# Learned estimates of DFT results for known or invented materials (not simulated directly)

ML-r2SCAN predicts that Ti₄Fe₂Ga₃C₃ (space group R3̄) has an estimated bandgap of 0.00 eV.
ML-r2SCAN predicts that Ti5ReN2O8 (space group Imm2) has an estimated bandgap of 0.00 eV.
ML-r²SCAN+U predicts that RbLaFeNiF9 (space group C2) has an estimated bandgap of 3.13 eV.
ML-r2SCAN predicts that sodium hexafluorotitanate (space group P3̄1c) has an estimated bandgap of 5.61 eV.
ML-r2SCAN gives Er₂Zr₂Ti₃Al₂Ge₆ (space group Im3̄) (remark: 4f levels left out) an estimated bandgap of 0.00 eV.
ML-r2SCAN predicts that Nb₄GaC₂S (space group P6̄m2) has an estimated bandgap of 0.00 eV.
ML-r²SCAN+rVV10 predicts that Zn₂PdSeS₅ (space group P1̄) has an estimated bandgap of 0.59 eV.
ML-r²SCAN+U+rVV10 gives Rb2MgMnI6 (space group R-3m) an estimated bandgap of 3.03 eV.